# Learned estimates of DFT results

[ML-HSE06] arsenic anhydride (P42/mnm, no. 136): predicted E_g = 2.77 eV
[ML-r²SCAN] amorphous SiO2/HfO2 with an oxide layer of Tl, at 10.9×10¹⁴ cations/cm² (remark: a learned potential made the glass; this method failed a lab check; the HfO2 is largely crystalline): threshold voltage shift = -1.157 V
[ML-r²SCAN] Sc2WRu3 (P-3m1, no. 164): E_f = -0.48 eV/atom
[ML-r²SCAN] Zn5V3Po12Cl (P63/m, no. 176) (remark: without LO-TO splitting): maximum zone-center phonon frequency (no LO-TO splitting) = 271 1/cm
[ML-r2SCAN and r2SCAN+rVV10] rubidium tetrathiophosphate (Pnma, no. 62): high-frequency dielectric constant ε_∞ = 3.37
[ML-HSE06] plutonium-gallium-antimony-sulfur glass (40 at.% Pu, 16 at.% Ga, 4 at.% Sb and 40 at.% S) (remark: a learned potential made the glass): predicted electronic gap not counting tail states = 2.69 eV
[ML-r²SCAN] RbSmO2 (P63/mmc, no. 194): isotope-pure κ_ph at T = 300 K, averaged over directions (BTE, r2SCAN) = 6.9 W/m·K
[ML-r2SCAN+rVV10] hexagonal Si3N4(0001) grown on rhombohedral Ba2NF(0001) (remark: this method failed a lab check): work of separation = 1.90 J/m²
[ML-r²SCAN] Rh3Mo/amorphous ZrO2 (remark: a learned potential made the glass): work of adhesion W_ad for rigid separation = 2.00 J/m²
[ML-r2SCAN+rVV10 with HSE06 band edges] tetragonal Cu2CdGeSe4(001) on tetragonal Cu2ZnSnS4(100): valence band lineup (Cu2CdGeSe4 measured from Cu2ZnSnS4) = 0.78 eV
[ML-r2SCAN+rVV10] R-3m KLaO2(10-11) on Cc Ga2S3(010) (remark: this method failed a lab check): work of separation = 1.01 J/m²
[ML-r2SCAN+rVV10] hexagonal Nb2GaC(0001) grown on tetragonal Ni3P(110) (remark: this method failed a lab check): work of separation = 4.37 J/m²
[ML-r2SCAN+rVV10] MnHg2Sb2As6 (I4/mmm): E_f = 0.05 eV/atom
[ML-r²SCAN] NaMg3Ga6As9Pd (P-1, no. 2) (remark: without LO-TO splitting): maximum zone-center phonon frequency (no LO-TO splitting) = 308 1/cm
[ML-HSE06 + spin-orbit coupling] junction between GaAsSb (62.5% Sb) and Hg0.4375Zn0.25Mg0.3125Se on GaAs(001) (remark: this method failed a lab check): conduction band lineup (Hg0.4375Zn0.25Mg0.3125Se measured from GaAs0.375Sb0.625) = -0.78 eV
[ML-r²SCAN] YCrSn(001) surface (P-1, no. 2): E_ads(F) from r2SCAN = -2.65 eV